| formula | method | remark | electron Schottky barrier [eV] |
|---|---|---|---|
| Re on GaN(10-10) | ML-r²SCAN with HSE06 band edges | this method failed a lab check | 1.0 |
| Ni3Sn4 on InGaP2(110) | ML-r²SCAN with HSE06 band edges | this method failed a lab check | 0.9 |
| NbS/Ge(110) interface | ML-r²SCAN with HSE06 band edges | this method failed a lab check | 0.5 |
| RhIn on c-BN(110) | ML-r²SCAN with HSE06 band edges | this method failed a lab check | 2.7 |